These calculated values have been blurred a little, so none is exact

quartz (SiO2) (P3_221), As_Si–S_O pair by approximate HSE06 => binding energy of the complex (> 0 is attractive) for (As_Si–S_O)^• from As_Si^• + S_O^× 1.19 eV
beta-Si3N4, point defect O_i by approximate HSE06 => ε(+1/0) − E_v -0.26 eV